Rough figures, taken from calculations and perturbed at random

alpha-quartz GeO2 in P3121, complex formed by substitutional F on the O site and substitutional Si on the Ge site by approximate HSE06 → binding energy (positive if they attract) (between neutral defects) -0.15 eV
rhombohedral perovskite AlLaO3, complex formed by substitutional Ca on the La site and substitutional N on the O site by approximate HSE06 → binding energy (positive if they attract) (Ca_La(0) + N_O(+4) → Ca_La–N_O(+4)) 2.39 eV
ZnTe in F-43m, vacancy of Zn next to interstitial H by approximate HSE06 → binding energy (positive if they attract) (between neutral defects) 2.02 eV
4H-CSi in P63mc, complex formed by substitutional P on the Si site and interstitial N by approximate HSE06 (remark: N_i can rearrange into a lower defect) → binding energy (positive if they attract) (P_Si(+1) + N_i(0) → P_Si–N_i(+1)) 0.29 eV
beta-N4Si3, complex formed by substitutional Ge on the Si site and substitutional Ti on the Si site by approximate HSE06 (remark: Ge_Si–Ti_Si(-3) has rearranged away from the named sites; some electrons of Ge_Si–Ti_Si(-3) may be the host's own) → transition level above valence band (-1/-3) 4.8 eV
monoclinic O2Zr in P21/c, complex formed by substitutional La on the Zr site and interstitial H by approximate HSE06 → binding energy (positive if they attract) (La_Zr(-1) + H_i(+1) → La_Zr–H_i(0)) 0.37 eV
quartz (O2Si) in P3221, complex formed by substitutional As on the Si site and substitutional C on the O site by approximate HSE06 (remark: As_Si–C_O(+4) may not be converged; As_Si–C_O can rearrange into a lower defect; the host may rearrange around As_Si–C_O(+4)) → binding energy (positive if they attract) (As_Si(+1) + C_O(+2) + h⁺ → As_Si–C_O(+4)) 0.35 eV
ordered zinc-blende Si0.5Ge0.5, interstitial Zr diffusion, neutral, unpaired electrons: 2 by approximate r2SCAN → migration barrier (in all three dimensions) 2.54 eV
zinc-blende GaP in F-43m, Zn on Ga's site next to a vacancy of P by approximate HSE06 → transition level above valence band (-1/-2) 1.94 eV
GaN, complex formed by substitutional Al on the Ga site and substitutional Al on the Ga site by approximate HSE06 → binding energy (positive if they attract) (between neutral defects) -0.51 eV
Cu, vacancy-mediated W diffusion on the Cu sublattice by approximate r2SCAN → migration barrier (in all three dimensions) 1.04 eV
SeZn, vacancy-mediated Si diffusion on the Zn sublattice, neutral by approximate r2SCAN → migration barrier (in all three dimensions) 2.01 eV
cubic CaF2 in Fm-3m, complex formed by a Ca vacancy and the F self-interstitial by approximate HSE06 (remark: the host may rearrange around v_Ca–F_i(+2); the host may rearrange around v_Ca–F_i(+1)) → transition level above valence band (+2/+1) 0.82 eV
orthorhombic F3Y, interstitial S diffusion, +2 charge state by approximate r2SCAN → migration barrier (along [0 1 0]) 1.36 eV
cubic AsB in F-43m, complex formed by substitutional Be on the B site and substitutional Si on the As site by approximate HSE06 → transition level above valence band (-1/-2) 0.97 eV
La2O3 in P-3m1, P migration by the interstitial mechanism, hexagonal, charge +5 by approximate r2SCAN (remark: The lowest form's or the saddle's largest moves, in the smaller cell and then in HSE06, add up to over 0.8 Å, so HSE06's value is less sure) → migration barrier (within the (0 0 1) plane) 2.34 eV